# Approximate values from a learned model for materials that may not exist (not simulated directly)

compound & functional & remark & result \\
\hline
glassy Mg₀.₅₅Ga₀.₄₅O₁.₀₂N₀.₁₄ & ML-hybrid DFT (HSE06) & a learned potential made the glass & estimated electronic band gap taking tail states into account 3.56 eV \\
glassy SiO₂-MgO-Al₂O₃-Y₂O₃ (40.7 mol% MgO, 10.7 mol% Al₂O₃ and 2.3 mol% Y₂O₃, balance SiO₂) & ML-hybrid DFT (HSE06) & a learned potential made the glass & estimated electronic band gap taking tail states into account 5.41 eV \\
glassy Ga₀.₂Ge₀.₂S₀.₆ & ML-hybrid DFT (HSE06) & a learned potential made the glass & estimated gap without tail states 2.82 eV \\
glassy Te₇₂Si₁₁Ge₁₀Ga₇ & ML-r²SCAN+D3 & a learned potential made the glass & estimated gap without tail states 1.03 eV \\
amorphous Ga55S38Ge7 & ML-hybrid DFT (HSE06) & a learned potential made the glass & estimated gap without tail states 2.31 eV \\
amorphous Ga19Ge5Sb8Te68 & ML-hybrid DFT (HSE06) & a learned potential made the glass & estimated gap without tail states 1.33 eV \\
amorphous Ga60La40 oxide & ML-DFT (r2SCAN) & a learned potential made the glass & estimated electronic band gap taking tail states into account 3.67 eV \\
glassy Si₀.₇₃Ta₀.₂₇O₁.₈₉N₀.₁₆ & ML-DFT (r2SCAN) & a learned potential made the glass & estimated electronic band gap taking tail states into account 3.10 eV \\
glassy Si₀.₅₉Al₀.₄₁O₀.₉₅N₀.₅₆ & ML-DFT (r2SCAN) & a learned potential made the glass & estimated electronic band gap taking tail states into account 3.55 eV \\
glassy La₂O₃-SiO₂ (47.3 mol% SiO₂, balance La₂O₃) & ML-hybrid DFT (HSE06) & a learned potential made the glass & estimated electronic band gap taking tail states into account 5.35 eV \\
amorphous Au61Si39 oxynitride with 12% N & ML-hybrid DFT (HSE06) & a learned potential made the glass & estimated electronic band gap taking tail states into account 3.13 eV \\
amorphous La58Al23Si19 oxide & ML-hybrid DFT (HSE06) & a learned potential made the glass & estimated electronic band gap taking tail states into account 5.33 eV \\
amorphous Si13Te53Se34 & ML-r²SCAN+D3 & a learned potential made the glass & estimated gap without tail states 1.19 eV \\
glassy Te₄₈Ge₂₃Se₂₁Al₈ & ML-r²SCAN+D3 & a learned potential made the glass & estimated gap without tail states 1.10 eV \\
glassy Si₀.₇₁Mg₀.₂₄Y₀.₀₅O₁.₂₆N₀.₃₂ & ML-hybrid DFT (HSE06) & a learned potential made the glass & estimated electronic band gap taking tail states into account 4.66 eV \\
glassy Te₇₂Sb₂₈ & ML-r²SCAN+D3 & a learned potential made the glass & estimated gap without tail states 0.85 eV \\